ML estimates for known or invented materials (not calculations):

Calculations on the HfZr$_{2}$Si$_{3}$ (0001) surface (P$\bar{3}$m1) with ML-RPBE yield a sulfur adsorption energy calculated with the RPBE functional of -2.1 eV.

With ML-r²SCAN+rVV10, we obtain for a neutral In vacancy in AgZn2InTe4 (I-42m) (In-rich) a ΔE$_{f}$ of 2.9 eV.

With ML-r2SCAN, we obtain for SnSc$_{3}$CaGeN (Cmcm) a plasma frequency of 1.4 eV.

With ML-r2SCAN, we obtain for SnGaMg$_{5}$ (P4/mmm) a predicted electronic band gap of 0.0 eV.